A fitted model's guesses for possibly hypothetical materials

crystal & space group & case & method & remark & result \\
\hline
intermetallic La$_{6}$NbRu$_{2}$ & C2/m, no. 12 & - & ML-r²SCAN & - & unscreened plasma frequency 2.7 eV \\
amorphous Sb25Si20S55 & - & - & an ML model of a learned potential & - & volumetric mass density 2.9 g/cm³ \\
Sc$_{2}$V$_{5}$Fe$_{2}$Si$_{3}$As$_{2}$ & P$\bar{6}$m2, no. 187 & Sc/Si site exchange, charge: 0 & ML-r²SCAN & - & defect formation energy E$_{form}$ of a closely spaced antisite pair 2.8 eV \\
intermetallic Au$_{7}$Ni$_{6}$Cu$_{19}$ & Fm$\bar{3}$m, no. 225 & - & ML-r²SCAN & - & bulk elastic modulus 169 GPa \\
Fe2CdMn & Fm-3m & (110) surface & ML-RPBE & - & RPBE adsorption energy of O -0.9 eV \\
tetragonal Cs$_{2}$HgO$_{2}$(001)/hexagonal C(0001) junction & - & - & ML-r2SCAN+rVV10 & this method failed a lab check & ideal work of separation 0.3 J/m2 \\
La4MgCdO8 & Fdd2 & at 300 K & ML-r2SCAN+U & - & lattice thermal conductivity κ$_{pure}$ of isotopically pure material 2.2 W/m·K \\
zircon-type ZrSiO$_{4}$(100)/tetragonal NbO$_{2}$(100) junction & - & - & ML-r2SCAN+rVV10 & this method failed a lab check & ideal work of separation 1.1 J/m2 \\
silver magnesium tin telluride Ag$_{2}$MgSnTe$_{4}$ & I$\bar{4}$, no. 82 & - & ML-TASK & - & estimated energy band gap 1.2 eV \\
intermetallic Ta$_{4}$Mo$_{3}$Rh(103) & I4/mmm, no. 139 & - & ML-r²SCAN & - & work function 4.1 eV \\
NaEr3O5 & Pmmm & - & ML-GGA-PBEsol & - & heat of formation -3.3 eV/atom \\
radium germanide RaGe$_{12}$ & Pmmn, no. 59 & - & ML-r²SCAN & - & shear modulus of elasticity 43 GPa \\